compound	space group	case	theory	remark	result
Lu2Tc3In	P63/mmc	-	ML-r2SCAN	-	bulk modulus B_0 153 GPa
FO8P4Ta	P4mm, No. 99	-	ML-HSE06	-	formation energy from the elements -2.0 eV/atom
CaIn4Ir2Y	Amm2, No. 38	-	ML-r2SCAN	-	bulk modulus B_0 88 GPa
PtTe/monolayer h-BN junction	-	-	ML-r2SCAN+rVV10	-	unrelaxed work of adhesion 0.3 J/m^2
Pt2SiSnZr2	P4mm, No. 99	-	ML-r2SCAN	-	formation energy from the elements -1.0 eV/atom
Ti3Ba on amorphous HfSiO4	-	-	ML-r2SCAN	a learned potential made the glass; this method failed a lab check	effective gate work function φ_m,eff 3.6 eV
Al4Rh2O9	P-3c1	-	ML-r2SCAN	-	bulk modulus B_0 254 GPa
zinc metatitanate (ZnTiO3)	R-3, No. 148	Zn diffusion via vacancies, ion charge: 2, path: the easiest	ML-r2SCAN on a learned potential's paths	-	migration energy ΔE_m 0.8 eV